Rough figures, taken from calculations and perturbed at random.

Turning to WS2/MoTe2 bilayer (remark: this method failed a lab check: barrier for holes), the approximate r²SCAN+rVV10 with HSE06 band edges hole barrier from the lower sheet into the upper amounts to 1.07 eV.
The approximate r²SCAN with HSE06 band edges data give the electron barrier for V2B3 on F-terminated diamond(111) (remark: this method failed its lab check) as 0.05 eV.
If approximate HSE06 is used for the B_Si-H_i complex in zircon-type HfSiO4, the resulting transition level below conduction band (+1/0) is 6.41 eV.
What does approximate r²SCAN+rVV10 with HSE06 band edges give for the conduction offset (film less substrate) of the monoclinic HfO2 (10-1)/hexagonal ZnO (10-10) interface? about 2.77 eV.
The electron barrier from the lower sheet into the upper for Mo0.75W0.25Te2/WTeS bilayer, according to approximate r²SCAN+rVV10 with HSE06 band edges, is 0.70 eV.
Entry for the zinc-blende AlSb (110)/monoclinic Bi2In4S9 (001) interface: approximate r²SCAN+rVV10 with HSE06 band edges conduction offset (film less substrate) = -0.08 eV.
Going by approximate r2SCAN, the energy relative to the main interface site (in place of Si, in the third atomic layer of Si) for Sn in place of Ge or Si at the interface of Si0.75Ge0.25 on Si(110) (1.19×10¹⁴ per cm²) (remark: the alloy is an ordered stand-in) should be about 0.0 eV.
With approximate r2SCAN, the segregation energy (from the interior of Si0.5Ge0.5) for Bi in place of Ge or Si at the interface of Si0.5Ge0.5 on Ge(001) (1.55×10¹⁴ per cm²) (remark: the alloy is an ordered stand-in) is -0.02 eV.
Approximate HSE06 puts the transition level below conduction band (0/-1) for the Hf_Al-La_Al complex in α-Al2O3 (No. 167) at about 0.86 eV.
The approximate HSE06 number for the segregation energy (from the interior of GaAs) of Mg substituting for Al or Ga at the AlAs/GaAs(001) interface (1.56×10¹⁴ per cm²) is about 0.03 eV.
Evaluating the conduction offset (film less substrate) for P-3m1 HfS2(0001) on Fm-3m LiI(111) with approximate r²SCAN+rVV10 with HSE06 band edges gives about -4.4 eV.
Within the approximate HSE06 approximation, the shift of the band offsets (Si0.5Ge0.5 less Si) for N in place of Ge or Si at the interface of Si0.5Ge0.5 on Si(110) (1.19×10¹⁴ per cm²) (remark: another sort of site lies lower; the alloy is an ordered stand-in) takes the value 0.01 eV.
